{"formula": "RhZr2", "sg": "P21/c", "case": "(100) surface", "xc": "ML-RPBE", "adsorption energy of C by RPBE [eV]": 1.41}
{"formula": "tetragonal TbNi₂Ge₂(103)", "sg": "#139", "xc": "ML-r²SCAN", "adsorption energy of OH by r2SCAN [eV]": -1.17}
{"formula": "Y3CuGeSe7", "sg": "P63", "case": "(10-10) surface", "xc": "ML-RPBE", "adsorption energy of H by RPBE [eV]": 0.76}
{"formula": "tetragonal Y₃RuAg₂(001)", "sg": "#123", "xc": "ML-RPBE", "adsorption energy of COOH by RPBE [eV]": -1.95}
{"formula": "orthorhombic Ba₃Ru₂O₇(010)", "sg": "#36", "xc": "ML-RPBE", "adsorption energy of O by RPBE [eV]": 1.98}
{"formula": "monoclinic Na₃La₄V₃Sn₂Cl₁₃(101̄)", "sg": "#4", "xc": "an ML model of the study of adsorption in HSE06+D4 (starting from r2SCAN's structures)", "adsorption energy of O by HSE06+D4 [eV]": -0.98}
{"formula": "orthorhombic PbLaNaTe₃(101)", "sg": "#62", "xc": "ML-RPBE", "adsorption energy of O by RPBE [eV]": 0.70}
{"formula": "tetragonal ordered In₀.₇₅Ga₀.₂₅P(111)", "sg": "#121", "xc": "ML-RPBE", "adsorption energy of O by RPBE [eV]": 0.44}